Estimates, from a fitted model

# ML-estimated elastic constant C12 [GPa]; ML-estimated linear expansion coefficient [10⁻⁶/K]; ML-estimated formation enthalpy [eV/atom]; ML-estimated thermal conductivity [W/(cm K)]; ML-estimated volume per atom [Å³ per atom]
molybdenum monocarbide (MoC) | 225 4.9 -0.19 1.30 10.25
GdB2Ir2N (I4/mmm) | 178 6.6 -0.80 0.141 12.50
In0.8Co6.32W0.704V0.176 | 143 12 0.03 0.130 12.26
MnCoSiIr | 190 9 -0.47 0.243 12.40
Fe2NiAg4O6 | 91 9 -0.97 0.0220 12.43
LaV2 | 44.2 6.8 0.10 0.070 20.5
Re3Ag4BiSe2S12 | 26.0 14 -0.30 0.0079 22.7
GaP0.97O0.03 | 65 5.2 -0.53 0.386 20.1
Li3GaNi3F12 | 59 18 -2.66 0.0277 10.62
Mn2Ge4C3 | 58 12 0.17 0.134 13.52
Cu4N | 78 14 0.20 0.0335 12.76
Mg0.94Cd0.06 | 24.8 25 -0.01 0.84 23.1
MnGeCu2 | 102 19 -0.07 0.235 13.02
GdIO | 32.2 17 -2.96 0.0273 24.6
BS14 | 6.9 27 -0.08 0.0179 25.6
Eu2Hf2O7 | 104 7.1 -3.71 0.0276 13.28
RbZnCl3 | 10.8 31 -1.84 0.0072 28.2
Sn0.96Si0.04 | 38.7 15 -0.02 0.319 29.7
Fe0.24Ni0.76 | 151 11 -0.11 1.38 11.14
CS | 3.36 27 0.37 0.071 24.1
Tb0.8Dy0.2 | 25.9 11 -0.07 0.075 31.6
Zn0.96Si0.04 (P6_3/mmc) | 47.4 26 -0.05 0.71 15.12
NaCdF3 | 39.3 21 -2.62 0.0227 13.73
CeCoAl | 38.5 13 -0.49 0.0471 18.85